- BaWO4(001)–Co(0001) interface: ML-r²SCAN+rVV10 (remark: this method failed a lab check) W_sep 0.7 J m⁻²
- ReSnBr6 [R-3]: ML-r²SCAN+rVV10 electron effective mass m* 3 m_0
- bilayer FeSnTe4: ML-r²SCAN+rVV10 (remark: this method failed a lab check) work of separation W_sep 0.38 J m⁻²
- dirubidium chromate (Rb2CrO4) [Fddd], (001) face: ML-r²SCAN+D4 ionization potential 6.2 eV
- Hg2SbBr [I-42d], (310) face: ML-r²SCAN+rVV10 surface energy σ 0.2 J m⁻²
- LaPt5 on c-BN(110): ML-r²SCAN with HSE06 band edges (remark: this method failed a lab check) n-type SBH 2.6 eV
- amorphous Si73Te10Ge9Al8 oxynitride with 38% N: ML-r²SCAN+rVV10 (remark: a learned potential made the glass) formation energy -2.0 eV/atom
- Bi6HfNb8 [R-3], neutral missing Bi atom (v_Bi), Bi-rich: ML-r2SCAN meta-GGA formation energy E_f 2.7 eV
- Pd3SrSi2 [Imma]: ML-r2SCAN meta-GGA Drude plasma energy ħΩ_p 3.4 eV
- Sb2Te3 monolayer in contact with AuAl2(111): ML-r²SCAN+rVV10 with HSE06 band edges (remark: this method failed a lab check) n-type SBH -0.4 eV
- Mg2Ba2SbAsF2 [P4mm]: ML-HSE06 hybrid DFT predicted bandgap 1.8 eV
- GeSb3 [P2_1/m]: ML-r2SCAN meta-GGA formation enthalpy 0.1 eV/atom
- CaIr2O4 [Fd-3m]: ML-r2SCAN meta-GGA hole effective mass 3 m_0
- Au3MnSe4 [Pm]: ML-HSE06 hybrid DFT predicted bandgap 0.0 eV
- CoSb–amorphous HfO2 interface, with 7 interfacial O atoms per nm²: ML-r2SCAN meta-GGA (remark: a learned potential made the glass) unrelaxed work of adhesion 1.9 J m⁻²
- Rb3VTe4 [I-43m], (100) surface: ML-r²SCAN+rVV10 ionization potential 4.7 eV